{"formula": "Pd(111)/wurtzite-structured GaN(11−20)", "xc": "ML-r²SCAN+rVV10 with HSE06 band edges", "electron barrier [eV]": 1.6}
{"formula": "MgAu4Sn3", "sg": "P4/mmm", "case": "(112) face", "xc": "ML-r2SCAN", "work function [eV]": 4.4}